formula	functional	remark	electron barrier [eV]
ZrRu2 on Si(111)	ML-r²SCAN with HSE06 band edges	this method failed a lab check	0.4